Ni3Rb2Se4 (space group Fddd, no. 70)
functional: ML-r2SCAN
longitudinal sound speed: 2.91 km/s

VBa6O8 (space group Fm-3m, no. 225)
functional: ML-r2SCAN
net magnetic moment: 0.026 μB per atom

Ru2Co (space group Cmcm)
functional: ML-r2SCAN
reflectance (450 nm): 70.4 %

ZnAg2Ca5 (space group I4/mcm, no. 140)
functional: ML-r2SCAN
permittivity at 633 nm (ε1): -11.9